Approximate values from a learned model (not calculations)

ML-r2SCAN+rVV10 predicts that AgNa2PSe4 (I-4, #82) has a hole mass of 1.05 m_e.
ML-r2SCAN+rVV10 gives Hg2TeO2F2 (P2/c, #13) a hole mass of 1.70 m_e.
ML-r2SCAN+rVV10 gives C8H5F6NO4Se2 (Fdd2, #43) a hole mass of 7.5 m_e.
ML-r2SCAN+rVV10 gives C27H28AsTi2PPd (P1) a hole mass of 12.8 m_e.
ML-r2SCAN+rVV10 gives Ga2BAsS2 (Cc, #9) a hole mass of 0.59 m_e.
ML-r2SCAN+U predicts that Zn17O4(AsO6)2(AsO4)4 (P2/m) has a hole mass of 3.6 m_e.
ML-r2SCAN+U gives NbMnAg3O6 (C2, #5) a hole mass of 2.69 m_e.
ML-r2SCAN+rVV10 predicts that Ga3CsS5 (P2_1/c, #14) has a hole mass of 3.4 m_e.
ML-r2SCAN+rVV10 predicts that Al2BeSe4 (Pmn2_1, #31) has a hole mass of 1.00 m_e.
ML-r2SCAN+rVV10 predicts that C17H16N2S (P-1, #2) has a hole mass of 8.9 m_e.
ML-r2SCAN+rVV10 predicts that CuAgPO4 (P2_12_12_1, #19) has a hole mass of 6.6 m_e.
ML-r2SCAN+rVV10 gives Al2InSb3 (Cc, #9) a hole mass of 0.38 m_e.
ML-r²SCAN gives Bi2O5Se (Aem2, #39) a hole mass of 2.53 m_e.
ML-r2SCAN+rVV10 predicts that CdGeBr4 (C2/m, #12) has a hole mass of 1.22 m_e.
ML-r2SCAN+rVV10 predicts that MnThPo3 (Cmcm, #63) has a hole mass of 0.37 m_e.
ML-r²SCAN predicts that SrV2O6 (C2/m) has a hole mass of 4.0 m_e.